Surrogate-model predictions

Within surrogate r²SCAN+rVV10, hexagonal LiPd (0001)/hexagonal La₁₀Si₈O₃ (101̄0) is found to have an ideal work of separation of 2.77 J/m2.
Within surrogate r²SCAN+rVV10, P-6m2 WN(0001) on R-3 CaPdF6(11-20) (remark: this method failed a lab check: work of separation) is found to have an ideal work of separation of 3.24 J/m2.
Pd (111) deposited on SrF₂ (110) (fluorite type) was studied in surrogate r²SCAN+rVV10 (remark: this method failed a lab check: a work of adhesion's change between two substrates), where its ideal work of separation equals 0.58 J/m2.
Within surrogate r²SCAN+rVV10, tetragonal TaO₂ (100)/cubic FeNi₃ (110) is found to have an ideal work of separation of 1.99 J/m2.
Within surrogate r²SCAN+rVV10, cubic CoSi₂ (110)/tetragonal Cr₅B₃ (101) is found to have an ideal work of separation of 4.47 J/m2.
Within surrogate r²SCAN+rVV10, cubic PrCd (100)/cubic CaSe (100) (remark: this method failed a lab check: work of separation) is found to have an ideal work of separation of 0.75 J/m2.
tetragonal Zr₂Ni (110)/hexagonal Dy (0001) was studied in surrogate r²SCAN+rVV10, where its ideal work of separation equals 2.92 J/m2.
Within surrogate r²SCAN+rVV10, hexagonal AuSn (0001)/cubic Si (100) (remark: this method failed a lab check: work of separation) is found to have an ideal work of separation of 2.31 J/m2.
Within surrogate r²SCAN+rVV10, orthorhombic Ag₃Sn (001)/cubic Pd₁₆S₇ (110) is found to have an ideal work of separation of 2.28 J/m2.
cubic La (100)/cubic AlP (100) was studied in surrogate r²SCAN+rVV10 (remark: this method failed a lab check: work of separation), where its ideal work of separation equals 2.58 J/m2.
Within surrogate r²SCAN+rVV10, rhombohedral YI₃ (0001)/rhombohedral BiI₃ (0001) is found to have an ideal work of separation of 0.2 J/m2.
Within surrogate r²SCAN+rVV10, trigonal Ta₂N (0001)/rhombohedral MgAl₂Se₄ (0001) (remark: this method failed a lab check: work of separation) is found to have an ideal work of separation of 0.92 J/m2.
Within surrogate r²SCAN+rVV10, tetragonal TiAl (101)/tetragonal Pt₂Si (101) is found to have an ideal work of separation of 3.4 J/m2.
cubic LaZn (100)/cubic FeNi₃ (100) was studied in surrogate r²SCAN+rVV10, where its ideal work of separation equals 3.79 J/m2.
tetragonal TiAlN₂ (001) [rock salt (100)]/hexagonal SrAs (101̄0) was studied in surrogate r²SCAN+rVV10 (remark: this method failed a lab check: work of separation), where its ideal work of separation equals 1.14 J/m2.
monoclinic TaSb₂ (201̄)/orthorhombic BaPd (010) was studied in surrogate r²SCAN+rVV10, where its ideal work of separation equals 1.31 J/m2.
Within surrogate r²SCAN+rVV10, cubic Cu (111)/orthorhombic Ti₃B₄ (001) is found to have an ideal work of separation of 3.14 J/m2.
Within surrogate r²SCAN+rVV10, F-43m YPtSb(110) on F-43m GaAs(110) is found to have an ideal work of separation of 1.15 J/m2.
hexagonal Ti (101̄1)/cubic TbZn (100) was studied in surrogate r²SCAN+rVV10, where its ideal work of separation equals 3.3 J/m2.
Within surrogate r²SCAN+rVV10, hexagonal WC (101̄1)/cubic Na₂S (110) (remark: this method failed a lab check: work of separation) is found to have an ideal work of separation of 1.13 J/m2.
cubic ScAl₃ (100)/hexagonal WC (112̄0) was studied in surrogate r²SCAN+rVV10, where its ideal work of separation equals 3.53 J/m2.
orthorhombic Nb₂C (201)/tetragonal Ni₂B (101) was studied in surrogate r²SCAN+rVV10, where its ideal work of separation equals 4.52 J/m2.
tetragonal TaTe₄ (100)/tetragonal Ti₅Si₄ (001) was studied in surrogate r²SCAN+rVV10, where its ideal work of separation equals 1.9 J/m2.
tetragonal CuAl₂ (110)/hexagonal Pd₂Si (112̄1) was studied in surrogate r²SCAN+rVV10, where its ideal work of separation equals 2.63 J/m2.